Estimates for ideal, clean interfaces

At the ML-estimated r2SCAN+rVV10 level, R-3c Ni3C(01-12) on I41/amd YVO4(110) (remark: this method failed a lab check: work of separation) shows a work of separation of 1.27 J/m². At the ML-estimated r2SCAN+rVV10 level, P6/mmm TaB2(10-11) on Fm-3m Pd(110) shows a work of separation of 3.44 J/m². According to ML-estimated r2SCAN+rVV10, a tetragonal BaNb7O9(001)/hexagonal TaB2(10-11) stack has a work of separation of 1.33 J/m². According to ML-estimated r2SCAN+rVV10, a hexagonal Hf5Ge3(10-10)/cubic Yb(110) stack has a work of separation of 2.02 J/m². At the ML-estimated r2SCAN+rVV10 level, a hexagonal Zr5Ge3(0001)/trigonal BaMg2Sb2(0001) stack (remark: this method failed a lab check: work of separation) shows a work of separation of 2.31 J/m². According to ML-estimated r2SCAN+rVV10, Pm-3m Ti3AlC(100) on C2/m Ga4GeO8(001) (remark: this method failed a lab check: work of separation) has a work of separation of 2.65 J/m². According to ML-estimated r2SCAN+rVV10, a cubic YMg(100)/tetragonal SrWO4(101) stack (remark: this method failed a lab check: work of separation) has a work of separation of 1.22 J/m². According to ML-estimated r2SCAN+rVV10, the Mg(0001)/CaO(110) (rock salt structure) interface (remark: this method failed a lab check: a work of adhesion's change between two substrates) has a work of separation of 1.32 J/m². According to ML-estimated r2SCAN+rVV10, a cubic Ge(110)/NaCl-type LuN(100) stack has a work of separation of 0.97 J/m². According to ML-estimated r2SCAN+rVV10, a trigonal Sb2Te(0001)/pyrite-type PdAs2(111) stack has a work of separation of 1.06 J/m². According to ML-estimated r2SCAN+rVV10, a tetragonal KrF2(112)/tetragonal ZrO2(100) stack has a work of separation of 0.84 J/m². According to ML-estimated r2SCAN+rVV10, the Ag(111)/HfO2(110) (polar orthorhombic hafnia structure) interface (remark: this method failed a lab check: a work of adhesion's change between two substrates) has a work of separation of 1 J/m².